Surrogate-model predictions for real and hypothetical materials:

Na2TeI4Cl2 (I4/mmm) by ML-r2SCAN+rVV10 => distance to the next conduction band 0.77 eV
CuNaO8P2 (P21/m) by ML-r2SCAN and HSE06 => ionic permittivity 3.95
As3Er2MnPd4 (Pm) by ML-r2SCAN (remark: 4f moments left out) => magnetic moment 0.001 μB per atom
In2Se6SrTi (C2/c) by ML-r2SCAN => estimated least direct gap 1.16 eV
CaFe2Ga9 (P6/mmm) by ML-r2SCAN => reflectance (633 nm) 59.7 %
cubic Pd13Te3(100)/hexagonal AuSn(10-11) interface, fit 3 by ML-r2SCAN+rVV10 => contact potential 0.18 eV
SnZr (Cmcm) by ML-r2SCAN => interband ε2 (3 eV) 14.0
BiF6NO (R3) by ML-r2SCAN+rVV10 => minimum lattice thermal conductivity 0.502 W/(m K)